Task: estimate the ML-r²SCAN+rVV10 result for the interface between Al₃Sc(111) and TiSi(210) (remark: this method failed a lab check).
Answer: work of separation 2.38 J/m2

Q: What does ML-r²SCAN+rVV10 give for the interface between Cu(001) and ScN(001) (remark: this method failed a lab check)?
A: The work of separation is 1.58 J/m2.

Q: What does ML-r²SCAN+rVV10 give for the interface between In(101) and corundum-structured Al₂O₃(01−12) (remark: this method failed a lab check)?
A: The work of separation is 0.62 J/m2.

Task: estimate the ML-r²SCAN+rVV10 result for the interface between CuAu(101) and TiB(101) (remark: this method failed a lab check).
Answer: work of separation 3.11 J/m2